Estimates, from a fitted model

# ML-estimated α_L [10⁻⁶/K]; ML-estimated Debye temperature [K]
BaCaZnAs2 14.6, 268
NdB2W 6.2, 415
KGa0.5Al1.5Cl7 30.1, 172
BaSrSn 18.4, 174
MgSi2O5 7.6, 791
BeZn3As2O9 6.5, 408
Cd0.05Fe1.95N0.636C0.204 16.4, 438
RbDy3Sn3S11 13.1, 239
P1.88V0.12O5 12.5, 462
As6GaSiCr4 10.5, 352
C2OsPr2 8.4, 281
SrAl2(GeO4)2 5.3, 428
Ni2Pb 15.2, 214
AgInSnS4 10.8, 228
CaSmMnO4 10.4, 467
Y2CdO4 7.6, 399
Hf0.1Zr0.9C0.96 7.0, 680
Na6B3YO9 16.7, 477
Ba2LuSbO6 7.8, 450
Al4SiO4 5.5, 634
Co2Se 16.4, 291
Pt0.96Ir0.04 8.7, 233
CsZr2BiO6 6.8, 384
La0.94Nd0.06Se1.9 15.8, 249